Machine-learning estimates for known or invented materials:

ML-r2SCAN+rVV10 run on tetragonal Sr₂SnTlN (P4/mmm) finished: plasma energy ħω_p = 3.71 eV
ML-r2SCAN+rVV10 run on Ba6O5F (C2/m) finished: bulk modulus K = 72 GPa